Q: What does ML-r2SCAN+SOC give for KGaTe2 (space group C2/c)?
A: The linear spin-splitting coefficient of the conduction band is 0.000 eV Å.

Q: What does ML-r2SCAN+SOC give for RbAgZnCl4 (space group C2/c)?
A: The linear spin-splitting coefficient of the conduction band is 0.000 eV Å.

Task: estimate the ML-r2SCAN+SOC result for Na4O3 (space group P-3m1).
Answer: linear spin-splitting coefficient of the conduction band 0.000 eV Å

Q: What does ML-r2SCAN+SOC give for RbCs2I3 (space group I4/mmm)?
A: The linear spin-splitting coefficient of the conduction band is 0.000 eV Å.

Q: What does ML-r2SCAN+SOC give for ordered CsMgI0.75Cl2.25 (space group Amm2)?
A: The linear spin-splitting coefficient of the conduction band is 0.089 eV Å.

Q: What does ML-r2SCAN+SOC give for CsBiBr4 (space group Pnna)?
A: The linear spin-splitting coefficient of the conduction band is 0.000 eV Å.

Q: What does ML-r2SCAN+SOC give for Cs2RbMg2Cl7 (space group Pc)?
A: The linear spin-splitting coefficient of the conduction band is 0.071 eV Å.

Q: What does ML-r2SCAN+SOC give for C17H18BrO2P (space group P-1)?
A: The linear spin-splitting coefficient of the conduction band is 0.000 eV Å.

Task: estimate the ML-r2SCAN+SOC result for SrGe3Te4 (space group Cmmm).
Answer: linear spin-splitting coefficient of the conduction band 0.000 eV Å

Q: What does ML-r2SCAN+SOC give for PbTi5O11 (space group P2_1/c)?
A: The linear spin-splitting coefficient of the conduction band is 0.000 eV Å.

Q: What does ML-r2SCAN+SOC give for Na2Sr3Cl8 (space group R-3m)?
A: The linear spin-splitting coefficient of the conduction band is 0.000 eV Å.

Q: What does ML-r2SCAN+SOC give for C3H10BF4N (space group P21/m)?
A: The linear spin-splitting coefficient of the conduction band is 0.000 eV Å.

Task: estimate the ML-r2SCAN+SOC result for C14H12CdN4O5S2 (space group C2/c).
Answer: linear spin-splitting coefficient of the conduction band 0.000 eV Å

Q: What does ML-r2SCAN+SOC give for BaY2Te4 (space group Pnma)?
A: The linear spin-splitting coefficient of the conduction band is 0.000 eV Å.

Q: What does ML-r2SCAN+SOC give for MgZn(CN2)2 (space group I-42d)?
A: The linear spin-splitting coefficient of the conduction band is 0.054 eV Å.

Task: estimate the ML-r2SCAN+SOC result for Gd2O2(O2) (space group C2/m).
Answer: linear spin-splitting coefficient of the conduction band 0.000 eV Å

Q: What does ML-r2SCAN+SOC give for C16F14I2N2 (space group P2_1/c)?
A: The linear spin-splitting coefficient of the conduction band is 0.000 eV Å.

Task: estimate the ML-r2SCAN+SOC result for SrYAuS3 (space group P21/m).
Answer: linear spin-splitting coefficient of the conduction band 0.000 eV Å

Q: What does ML-r2SCAN+SOC give for Ba3GaAs3 (space group Cmce)?
A: The linear spin-splitting coefficient of the conduction band is 0.000 eV Å.

Task: estimate the ML-r2SCAN+SOC result for BaPd(SeO3)2 (space group C2/c).
Answer: linear spin-splitting coefficient of the conduction band 0.000 eV Å

Q: What does ML-r2SCAN+SOC give for CsH2F3 (space group C2/c)?
A: The linear spin-splitting coefficient of the conduction band is 0.000 eV Å.

Task: estimate the ML-r2SCAN+SOC result for Na2Te4O13 (space group C2/m).
Answer: linear spin-splitting coefficient of the conduction band 0.000 eV Å

Task: estimate the ML-r2SCAN+SOC result for Ag2Ta4O11 (space group Pnma).
Answer: linear spin-splitting coefficient of the conduction band 0.000 eV Å

Q: What does ML-r2SCAN+SOC give for Ca3Mg2AlAg2As11 (space group P1)?
A: The linear spin-splitting coefficient of the conduction band is 0.110 eV Å.